# Neural-network predictions for known or invented materials (not first-principles results)

ML-HSE06 + SOC run on Al0.1875Ga0.8125As/Si0.1875Ge0.8125 on GaAs(001) (remark: this method failed a lab check) finished: electron barrier from the first layer into the second = -0.08 eV
ML-HSE06 + SOC run on InAs0.5P0.5/AlSb on In0.5Al0.5Sb(001) (remark: this method failed a lab check) finished: electron barrier from the first layer into the second = 1.20 eV
ML-HSE06 + SOC run on InAs/InP0.6875Sb0.3125 on InAs0.25P0.75(110) (remark: this method failed a lab check) finished: electron barrier from the first layer into the second = 0.39 eV
ML-HSE06 + SOC run on InAs0.6875P0.3125/Hg0.25Zn0.75Se0.1875Te0.8125 on GaSb(110) (remark: this method failed a lab check) finished: electron barrier from the first layer into the second = 0.81 eV
ML-HSE06 + SOC run on In0.0625Al0.9375As0.3125Sb0.6875/aluminum arsenide heterojunction, coherently strained to (001)-oriented GaAs (remark: this method failed a lab check) finished: electron barrier from the first layer into the second = 0.10 eV
ML-HSE06 + SOC run on gallium nitride/In0.25Al0.4375Ga0.3125N heterojunction, coherently strained to (10−10)-oriented GaN (remark: this method failed a lab check) finished: electron barrier from the first layer into the second = -0.20 eV
ML-HSE06 + SOC run on In0.5625Ga0.4375As/Si on GaAs(001) (remark: this method failed a lab check) finished: electron barrier from the first layer into the second = -0.19 eV
ML-HSE06 + SOC run on Al0.0625Ga0.9375As0.8125P0.1875/Al0.4375Ga0.5625As0.25P0.75 heterojunction, coherently strained to (001)-oriented GaAs (remark: this method failed a lab check) finished: electron barrier from the first layer into the second = -0.11 eV
ML-HSE06 + SOC run on Ge0.6875Si0.3125/Ge0.875Si0.125 heterojunction, coherently strained to (001)-oriented Si0.5Ge0.5 (remark: this method failed a lab check) finished: electron barrier from the first layer into the second = 0.08 eV
ML-HSE06 + SOC run on Al0.25In0.75As/magnesium selenide heterojunction, coherently strained to (001)-oriented InP (remark: this method failed a lab check) finished: electron barrier from the first layer into the second = 0.81 eV
ML-HSE06 + SOC run on GaAs0.625Sb0.375/In0.5Al0.4375Ga0.0625P on GaAs(001) (remark: this method failed a lab check) finished: electron barrier from the first layer into the second = 0.05 eV
ML-HSE06 + SOC run on Ga0.4375In0.5625As/Ga0.5625Al0.4375As heterojunction, coherently strained to (001)-oriented InP (remark: this method failed a lab check) finished: electron barrier from the first layer into the second = 0.67 eV
ML-HSE06 + SOC run on In0.4375Ga0.5625Sb/In0.5Al0.5As0.9375Sb0.0625 on InAs(110) (remark: this method failed a lab check) finished: electron barrier from the first layer into the second = -0.42 eV
ML-HSE06 + SOC run on Ga0.0625In0.9375As/Hg0.6875Zn0.3125S0.75Se0.25 heterojunction, coherently strained to (001)-oriented Ge (remark: this method failed a lab check) finished: electron barrier from the first layer into the second = -0.39 eV
ML-HSE06 + SOC run on Mg0.75Zn0.25S/ZnSe0.375S0.625 heterojunction, coherently strained to (110)-oriented GaAs (remark: this method failed a lab check) finished: electron barrier from the first layer into the second = -0.45 eV
ML-HSE06 + SOC run on MgSe0.5625S0.4375/magnesium sulfide heterojunction, coherently strained to (001)-oriented InP (remark: this method failed a lab check) finished: electron barrier from the first layer into the second = 0.11 eV